Estimated by a model fitted to DFT

ML-predicted r²SCAN+rVV10 predicts that hexagonal WS₂ (0001) deposited on hexagonal Al₅C₃N (0001) has a work of separation of 0.65 J/m². ML-predicted r²SCAN+rVV10 predicts that orthorhombic CaZrO₃ (001) deposited on trigonal Si₃N₄ (101̄0) has a work of separation of 4.01 J/m². ML-predicted r²SCAN+rVV10 predicts that I4/m Ti4O5(100) on R-3m TlErS2(0001) (remark: this method failed a lab check: work of separation) has a work of separation of 1.23 J/m². ML-predicted r²SCAN+rVV10 predicts that P63mc ZnS(10-10) on Fm-3m Cs2SnCl6(111) has a work of separation of 0.28 J/m². ML-predicted r²SCAN+rVV10 gives anti-bixbyite Mg₃P₂ (110) deposited on half-Heusler LiAlGe (110) a work of separation of 1.8 J/m². ML-predicted r²SCAN+rVV10 predicts that orthorhombic CaAg (001) deposited on α-Pt₂Si (101) has a work of separation of 2.36 J/m². ML-predicted r²SCAN+rVV10 gives cubic LaZn (110) deposited on fcc Au (110) a work of separation of 3.1 J/m². ML-predicted r²SCAN+rVV10 predicts that orthorhombic PtSi (101) deposited on hexagonal ScB₂ (0001) has a work of separation of 3.92 J/m². ML-predicted r²SCAN+rVV10 gives P63/mmc Hf2S(0001) on I-4 Ni3P(110) a work of separation of 4.38 J/m². ML-predicted r²SCAN+rVV10 gives orthorhombic K₂PtS₂ (011) deposited on ilmenite-type CaSnO₃ (011̄2) a work of separation of 0.59 J/m². ML-predicted r²SCAN+rVV10 predicts that ferroelectric orthorhombic HfO₂ (100) deposited on cubic Lu₂O₃ (100) has a work of separation of 2.32 J/m². ML-predicted r²SCAN+rVV10 gives rhombohedral RbYS₂ (112̄0) deposited on cubic BaO (100) a work of separation of 0.71 J/m². ML-predicted r²SCAN+rVV10 gives Cmcm CrB(111) on Fm-3m NiSi2(110) a work of separation of 3.07 J/m². ML-predicted r²SCAN+rVV10 predicts that bcc W (111) deposited on monoclinic ZrTe₃ (101̄) has a work of separation of 2.5 J/m². ML-predicted r²SCAN+rVV10 gives pyrite-type PdAs₂ (111) deposited on rhombohedral KErTe₂ (0001) (remark: this method failed a lab check: work of separation) a work of separation of 0.54 J/m². ML-predicted r²SCAN+rVV10 predicts that C15 LuIr₂ (111) deposited on trigonal BeF₂ (101̄0) (remark: this method failed a lab check: work of separation) has a work of separation of 1.61 J/m².